Rough figures, taken from calculations and perturbed at random

compound, system, method, remark, result
theta-aluminium oxide, V_{Al} center, approximate HSE06, -, (1-/2-) level relative to the valence band maximum 1.95 eV
rock-salt magnesia, N_{O}-V_{Mg} pair, approximate HSE06, N_O–v_Mg can rearrange into a lower defect, binding energy Eb for neutral defects (positive means attraction) 2.45 eV